None of the values below was calculated or measured; each is a machine-learned estimate of what the named method would yield. Some random noise has been added.

The ML-predicted r2SCAN+rVV10 relaxed work of separation (cost per unit area of detaching the film, with the impurity on the more favourable face) for the Au(111)/ζ-Fe2N-type W2C(111) stack with B at a coverage of 1 ML between the layers (remark: this method has passed no lab check, and failed one on pairs that react) is 2.17 J/m2.
The ML-predicted r2SCAN data give the interface segregation energy (referenced to the dopant inside the semiconductor, negative if the best interface site attracts it) for interstitial Zn at the Ge(111) face beneath a layer of Nb5Si3 (remark: an idealized interface) as about -1.9 eV.
In this work, the pair binding energy for Ru substituting for Zr paired with interstitial Fe at nearest-neighbour distance in ZrO2 (remark: all defects neutral) at the ML-predicted HSE06 level is about 5.1 eV.
ML-predicted HSE06 predicts the neutral-pair binding energy for a single Mn atom replacing C next to an extra Cl atom between lattice sites in C to be 3.2 eV.
The table lists the ML-predicted r2SCAN+rVV10 relaxed interfacial work of separation for Ru(0001) in contact with rock salt-type NbC(001) across an interface containing 11.4 atoms of Cl per square nanometre (remark: this method has passed no lab check, and failed one on pairs that react) as about 1.21 J/m².
ML-predicted HSE06 | the nearest-neighbour configuration of Sr on the Si sublattice and Zr at an interstitial site in silicon (remark: all defects neutral) | defect-defect binding energy | 2.7 eV
Property: neutral-pair binding energy; system: β-Ga2O3 containing Si substituting for O and the Fe interstitial as nearest neighbours; ML-predicted HSE06 value: about 2.70 eV.
This section concerns a layer of Pt(111) on a substrate of baddeleyite-type HfO2(001) with a sheet density of 1.3e15 C atoms per cm² sandwiched between them (remark: not checked against measurements), whose film-substrate work of separation (including relaxation, with the impurity remaining on the surface where it is more stable) in ML-predicted r2SCAN is 0.9 J/m².
For the defect-defect binding energy for the nearest-neighbour pair of As substituting for Ge and one Cr atom in an interstitial position in germanium (remark: all defects neutral), the ML-predicted HSE06 value is about 0.4 eV.
Result for the vanadium-on-Ge substitution and an extra S atom between lattice sites in adjacent positions in the germanium lattice, ML-predicted HSE06 level, neutral complex binding energy: about 1.4 eV.
Applied to a complex of an extra Ni atom between lattice sites and interstitial F at nearest-neighbour separation in Ge (Fd-3m), ML-predicted HSE06 gives the binding energy (drop in energy from two distant neutral defects to one neutral pair) as 0.83 eV.
System: germanium containing an interstitial H atom attached to a vacancy decorated with four Si on adjacent substitutional sites (remark: all defects neutral); functional: ML-predicted HSE06; interstitial trapping energy: 1.86 eV.
Checked the ML-predicted r2SCAN+rVV10 relaxed work of separation (impurity left on the energetically preferred surface) for delafossite-type PtCoO2(01-12) covered first with 13.0 atoms/nm² of B and then with Rh(111) (remark: this method has passed no lab check, and failed one on pairs that react) and got about 2.4 J/m².
In this work, the solute segregation energy (energy with the dopant at its preferred interface site less that with it in the semiconductor) for an extra Au atom between lattice sites at the buried interface of ScSi-covered Si(111) (remark: an idealized interface) at the ML-predicted r2SCAN level is about -2.2 eV.
